## melt-quenched amorphous Ga0.61Sn0.24Nb0.15Ox
ML-r²SCAN+rVV10 results
remark: a learned potential made the glass
average bond length d_avg: 1.95 Å

## melt-quenched amorphous Ba-La-Zr-O-N (cation ratio Ba:La:Zr = 66:27:7, N/(N+O) = 0.2)
ML-r²SCAN+rVV10 results
remark: a learned potential made the glass
average bond length d_avg: 2.62 Å

## amorphous In69Si17Sn14 oxide
ML-r²SCAN+rVV10 results
remark: a learned potential made the glass
average bond length d_avg: 2.08 Å

## melt-quenched amorphous Ge0.35Zn0.33Ta0.23Hf0.09Ox
ML-r²SCAN+rVV10 results
remark: a learned potential made the glass
average bond length d_avg: 1.93 Å

## melt-quenched amorphous Nb0.56Bi0.44Ox
ML-r²SCAN+rVV10 results
remark: a learned potential made the glass
average bond length d_avg: 2.13 Å

## melt-quenched amorphous La0.58Ti0.2Sc0.14Zr0.08Ox
ML-r²SCAN+rVV10 results
remark: a learned potential made the glass
average bond length d_avg: 2.32 Å

## melt-quenched amorphous Ga–Te–Se (4 at.% Ga, 47 at.% Te and 49 at.% Se)
ML-r²SCAN+rVV10 results
remark: a learned potential made the glass
average bond length d_avg: 2.60 Å

## amorphous Hf73La11Zr9Si7 oxide
ML-r²SCAN+rVV10 results
remark: a learned potential made the glass
average bond length d_avg: 2.14 Å

## amorphous Zr77W23 oxide
ML-r²SCAN+rVV10 results
remark: a learned potential made the glass
average bond length d_avg: 2.08 Å

## melt-quenched amorphous Si-Al-Y-O-N (cation ratio Si:Al:Y = 51:38:11, N/(N+O) = 0.26)
ML-r²SCAN+rVV10 results
remark: a learned potential made the glass
average bond length d_avg: 1.84 Å

## melt-quenched amorphous W-O-N (N/(N+O) = 0.1)
ML-r²SCAN+rVV10 results
remark: a learned potential made the glass
average bond length d_avg: 1.88 Å

## amorphous Zn45In45Sn10 oxide
ML-r²SCAN+rVV10 results
remark: a learned potential made the glass
average bond length d_avg: 2.08 Å

## amorphous Sn27Te58Se15
ML-r²SCAN+rVV10 results
remark: a learned potential made the glass
average bond length d_avg: 2.84 Å

## melt-quenched amorphous Ge–P–Se (21 at.% Ge, 44 at.% P and 35 at.% Se)
ML-r²SCAN+rVV10 results
remark: a learned potential made the glass
average bond length d_avg: 2.32 Å

## amorphous W67Si26P7
ML-r²SCAN results
remark: a learned potential made the glass
average bond length d_avg: 2.78 Å

## a-Ta–Ba–B (63 at.% Ta, 23 at.% Ba and 14 at.% B)
ML-r²SCAN results
remark: a learned potential made the glass
average bond length d_avg: 3.15 Å

## melt-quenched amorphous SiLaCaOx (Si:La:Ca = 78:15:7)
ML-r²SCAN+rVV10 results
remark: a learned potential made the glass
average bond length d_avg: 1.88 Å

## melt-quenched amorphous B-Si-Y-O-N (cation ratio B:Si:Y = 50:42:8, N/(N+O) = 0.38)
ML-r²SCAN+rVV10 results
remark: a learned potential made the glass
average bond length d_avg: 1.66 Å

## amorphous Ge14Se74Te12
ML-r²SCAN+rVV10 results
remark: a learned potential made the glass
average bond length d_avg: 2.42 Å

## melt-quenched amorphous Te0.64Ge0.14La0.12Nb0.1Ox
ML-r²SCAN+rVV10 results
remark: a learned potential made the glass
average bond length d_avg: 2.05 Å

## melt-quenched amorphous B–N (11 at.% B and 89 at.% N, 2.259 g/cc)
ML-r²SCAN+rVV10 results
remark: a learned potential made the glass
average bond length d_avg: 1.55 Å

## amorphous Mo92Si6Al2 oxide
ML-r²SCAN+rVV10 results
remark: a learned potential made the glass
average bond length d_avg: 1.87 Å

## melt-quenched amorphous Si0.69Al0.18Y0.13Ox
ML-r²SCAN+rVV10 results
remark: a learned potential made the glass
average bond length d_avg: 1.78 Å

## a-Co–Fe–Hf (77 at.% Co, 15 at.% Fe and 8 at.% Hf)
ML-r²SCAN results
remark: a learned potential made the glass
average bond length d_avg: 2.57 Å

## melt-quenched amorphous Si0.61Li0.23Ge0.16Ox
ML-r²SCAN+rVV10 results
remark: a learned potential made the glass
average bond length d_avg: 1.73 Å

## a-Co–Fe–Nb–B (51 at.% Co, 28 at.% Fe, 16 at.% Nb and 5 at.% B)
ML-r²SCAN results
remark: a learned potential made the glass
average bond length d_avg: 2.58 Å

## melt-quenched amorphous Ga–Si (34 at.% Ga and 66 at.% Si)
ML-r²SCAN+rVV10 results
remark: a learned potential made the glass
average bond length d_avg: 2.48 Å

## amorphous Al68S32
ML-r²SCAN+rVV10 results
remark: a learned potential made the glass
average bond length d_avg: 2.52 Å

## melt-quenched amorphous Si3N (2.586 g/cc)
ML-r²SCAN+rVV10 results
remark: a learned potential made the glass
average bond length d_avg: 2.11 Å

## amorphous Si46Mg24Al20Ca10 oxynitride with 51% N
ML-r²SCAN+rVV10 results
remark: a learned potential made the glass
average bond length d_avg: 1.93 Å

## amorphous Al44Sn41Ba15 oxide
ML-r²SCAN+rVV10 results
remark: a learned potential made the glass
average bond length d_avg: 2.12 Å

## melt-quenched amorphous Ge–Si–Sb (69 at.% Ge, 9 at.% Si and 22 at.% Sb)
ML-r²SCAN+rVV10 results
remark: a learned potential made the glass
average bond length d_avg: 2.57 Å